# Output of a DFT surrogate

When MgRu6Ge5 (Immm) is calculated with ML-r²SCAN, the plasma frequency is 5.41 eV.

When Ta₂MnNb₂Fe₂Si₁₀ (#1) is calculated with ML-r²SCAN, the plasma frequency is 1.70 eV.

When EuSn(NO₄)₂ (#12) is calculated with ML-r²SCAN, the plasma frequency is 0.40 eV.

When HfZr₂N₃ (#164) is calculated with ML-r²SCAN, the plasma frequency is 8.20 eV.

We ran ML-r²SCAN on La7Al5Sn13Au8 (C2/m) and found that its plasma frequency is 2.64 eV.

When Y₂MgCu₃Ga₄ (#115) is calculated with ML-r²SCAN, the plasma frequency is 5.52 eV.

When Ti₃V₂Ge₆Sb₄O₁₈ (#47) is calculated with ML-r²SCAN, the plasma frequency is 1.72 eV.

When Ag₂Pd₉Sb (#123) is calculated with ML-r²SCAN, the plasma frequency is 3.82 eV.

We ran ML-r²SCAN on SiTh₂N₂ (#139) and found that its plasma frequency is 3.64 eV.

We ran ML-r²SCAN+rVV10 on Na2PdCl5 (Cmcm) and found that its plasma frequency is 2.36 eV.

When La₂IrSi₃ (#69) is calculated with ML-r²SCAN, the plasma frequency is 1.94 eV.

When Y₂Re₂SnGe₅ (#15) is calculated with ML-r²SCAN, the plasma frequency is 2.07 eV.

We ran ML-r²SCAN on ZrAlZn₄TeRh (#216) and found that its plasma frequency is 2.88 eV.

We ran ML-r²SCAN on Hf₆Fe₅Rh (#71) and found that its plasma frequency is 3.61 eV.

We ran ML-r²SCAN on Ca₄Mg₃GaAg₁₆ (#65) and found that its plasma frequency is 4.93 eV.

We ran ML-r²SCAN+U on CuMnPtO₆ (#15) and found that its plasma frequency is 0.95 eV.

When La₄Y₆InGaBPd₃ (#1) is calculated with ML-r²SCAN, the plasma frequency is 1.58 eV.

When CaAl2As (Amm2) is calculated with ML-r²SCAN+rVV10, the plasma frequency is 4.17 eV.

When W₂MnB₂ (#71) is calculated with ML-r²SCAN, the plasma frequency is 4.05 eV.

We ran ML-r²SCAN on LaTiN2 (P4/nmm) and found that its plasma frequency is 3.59 eV.

We ran ML-r²SCAN on Er2SnGeAu2 (Pm) and found that its plasma frequency is 0.92 eV.

We ran ML-r²SCAN on CaZr₄Co₂Ni₅Rh₁₀ (#166) and found that its plasma frequency is 2.90 eV.

We ran ML-r²SCAN on ZrMo₄ (#12) and found that its plasma frequency is 6.09 eV.

We ran ML-r²SCAN on yttrium monoselenide (#194) and found that its plasma frequency is 2.82 eV.

When ZrMnAl2Ga3Ni2 (P1) is calculated with ML-r²SCAN, the plasma frequency is 2.34 eV.

When Al₄V₃Zn₄Ga₄W₂ (#193) is calculated with ML-r²SCAN, from the Fermi surface, the mean plasma frequency is 2.22 eV.

When Zr₁₂Sb₄MoRh (#189) is calculated with ML-r²SCAN, the plasma frequency is 2.60 eV.

We ran ML-r²SCAN on Zr₂NbPd₉ (#123) and found that its plasma frequency is 2.68 eV.

We ran ML-r²SCAN on Pd6AgMn (I4/mmm) and found that its plasma frequency is 4.80 eV.

When SrAuAg₄Sc₂ (#166) is calculated with ML-r²SCAN, the plasma frequency is 3.75 eV.

We ran ML-r²SCAN on SnSrFe (P3m1) and found that its plasma frequency is 1.86 eV.

We ran ML-r²SCAN on Li₂CoGa (#119) and found that its plasma frequency is 3.84 eV.